# Learned estimates of DFT results for materials that may not exist (not calculations)

formula; space group; functional; result
MgZrVNi3; R3m; ML-DFT-r2SCAN; spin polarisation at Fermi level 18 %
AlNiPt6; P4/mmm; ML-DFT-r2SCAN; interband ε2 (3 eV) 13.8
Th5Al9SiNiB2W2; I4mm; ML-DFT-r2SCAN; resistivity times mean free path 34.4 ×10⁻¹⁶ Ω m²
Au4Al2Bi3; C2/m; ML-DFT-r2SCAN; resistivity times mean free path along worst axis 19.1 ×10⁻¹⁶ Ω m²